Crystal & Space group & Case & Functional & Remark & Result \\
\hline
magnesium lanthanum tantalum oxide glass (La/(Mg+La+Ta) = 0.25, Ta/(Mg+La+Ta) = 0.1) & - & - & ML-r²SCAN & a learned potential made the glass & energy of formation -3.04 eV per atom \\
Si-S-As-Se glass (29 at.% S, 17 at.% As and 8 at.% Se, balance Si) & - & - & ML-r²SCAN with HSE06's shift & a learned potential made the glass; this method failed a lab check & predicted Tauc optical gap 1.92 eV \\
indium tin magnesium oxide glass (Sn/(In+Sn+Mg) = 0.31, Mg/(In+Sn+Mg) = 0.16) & - & - & ML-r²SCAN & a learned potential made the glass & total dielectric constant (electronic + ionic) 15.1 \\
thallium indium ditelluride (211) [I4/mcm] contacted by dihafnium sulfide (0001) [P6$_3$/mmc], fit 4 & - & - & ML-r²SCAN+rVV10 with HSE06 band edges & this method failed a lab check & n-type barrier height 0.09 eV \\
gallium arsenide–AlAsSb (Sb content 50%) heterointerface, coherently strained to (001)-oriented Al$_{0.5}$Ga$_{0.5}$As$_{0.75}$Sb$_{0.25}$ & - & - & ML-HSE06 + spin-orbit coupling & this method failed a lab check & conduction band step from the first layer to the second layer 0.40 eV \\
LaVO$_4$ & C2/c, #15 & antisite vanadium on the La sublattice & ML-r²SCAN with HSE06 band edges & further charges may be stable & (-1/0) level relative to the valence band maximum 3.38 eV \\
SiO$_2$/HfO$_2$ (amorphous, oxide dipole layer with U/Te = 75/25) & - & - & ML-r²SCAN & a learned potential made the glass; this method failed a lab check; the HfO2 is largely crystalline & threshold voltage shift -0.391 V \\
Pd$_3$Ag$_2$As & P4$_1$32, #213 & (211) surface plane & ML-r²SCAN & - & DFT-r2SCAN CO adsorption energy -1.59 eV \\
iridium (111) [Fm$\bar{3}$m]/tantalum(V) nitride (110) [Cmcm] stack & - & - & ML-r²SCAN+rVV10 & this method failed a lab check & interfacial work of separation 2.31 J/m² \\
In(101) on Sc-ended ScB2(0001) (aluminium diboride structure) & - & - & ML-r²SCAN+rVV10 & this method failed a lab check & interfacial work of separation 2.44 J/m² \\
two-layer TaPbTe$_5$ & - & - & ML-r²SCAN+rVV10 & this method failed a lab check & work of adhesion 0.345 J/m² \\
Mn5V6Sb15 & Im-3m & - & ML-r²SCAN, quasi-harmonic to first order & - & average linear CTE at 300 K (r2SCAN) 15.3 ppm/K \\
Sc$_2$Pt contact on cadmium telluride (001) & - & - & ML-r²SCAN with HSE06 band edges & this method failed a lab check & n-type barrier height 0.18 eV \\
Au$_3$In contact on 6H-SiC (000$\bar{1}$) & - & - & ML-r²SCAN & - & interfacial energy per unit area (γ$_{int}$) 1.47 J/m² \\
YbPbGe & Cmcm, #63 & (111) surface plane & ML-r²SCAN & - & surface energy 0.61 J/m² \\
titanium silicon germanium strontium oxide glass (Si/(Ti+Si+Ge+Sr) = 0.25, Sr/(Ti+Si+Ge+Sr) = 0.07, Ge/(Ti+Si+Ge+Sr) = 0.06) & - & - & ML-r²SCAN with HSE06's shift & a learned potential made the glass; this method failed a lab check & predicted Tauc optical gap 4.30 eV \\
K$_2$PrSbS$_4$ & P1, #1 & - & ML-r²SCAN+rVV10 & - & rigidity modulus 16.2 GPa \\
Zr$_5$PtPd$_4$ & P4/mmm, #123 & - & ML-r²SCAN & - & bulk modulus B 154 GPa \\
C$_2$H$_6$FeO$_6$ & P2$_1$/c, #14 & (010) surface plane, from the bulk band edges & ML-r²SCAN+rVV10 & - & ionisation energy 4.36 eV \\
layered perovskite K$_2$MgF$_4$ & - & - & ML-r²SCAN & - & CBM effective mass 0.56 m_e \\
Ba$_6$Sc$_2$Ga$_4$O$_{15}$ & P2/c, #13 & - & ML-r²SCAN & - & static k value 19.6 \\
CuPd (110) on a calcium zirconate (001) (orthorhombic perovskite structure) substrate & - & - & ML-r²SCAN+rVV10 with HSE06 band edges & - & n-type barrier height 2.34 eV \\
Sr$_{15}$PoSe$_{14}$ & P$\bar{3}$m1, #164 & neutral Se-site vacancy, Se-rich & ML-r²SCAN & - & defect formation energy 5.13 eV \\
MgCd4Te5 & I-4m2 & Ag on Mg's site, in the growth that favours it most & ML-r²SCAN+rVV10 with HSE06 band edges & further charges may be stable & E$_{form}$ (E$_F$ at midgap) 0.26 eV \\